Surrogate-model predictions for known or invented materials:

Calculations on Ti(101̄0) on top of BiAlO₃(112̄0) with ML-r2SCAN+rVV10 with HSE06 band edges (remark: this method failed a lab check) yield a hole barrier of 2.99 eV.
With ML-r2SCAN+rVV10 with HSE06 band edges, we obtain for ScS(100) on top of GdGaO₃(001) (remark: this method failed a lab check; 4f levels left out) a hole barrier of 4.44 eV.
Calculations on Al(110) on top of RbIO₃(112̄0) with ML-r2SCAN+rVV10 with HSE06 band edges (remark: this method failed a lab check) yield a hole barrier of 2.72 eV.
With ML-r2SCAN+rVV10 with HSE06 band edges, we obtain for δ-NbN(100) on top of BaSnO₃(110) (remark: this method failed a lab check) a hole barrier of 3.19 eV.
Calculations on Mo₅Si₃(110) on top of cubic SrZrO₃(110) with ML-r2SCAN+rVV10 with HSE06 band edges (remark: this method failed a lab check) yield a hole barrier of 3.86 eV.
Calculations on R-3m Bi(01-15) on Pbcn CaB2O4(101) with ML-r2SCAN+rVV10 with HSE06 band edges (remark: this method failed a lab check) yield a hole barrier of 4.43 eV.
Calculations on Al(110) on top of Cu₂CdSiS₄(010) with ML-r2SCAN+rVV10 with HSE06 band edges (remark: this method failed a lab check) yield a hole barrier of 1.59 eV.
Calculations on PdHg(101) on top of AgInO₂(011̄2) with ML-r2SCAN+rVV10 with HSE06 band edges (remark: this method failed a lab check) yield a hole barrier of 1.46 eV.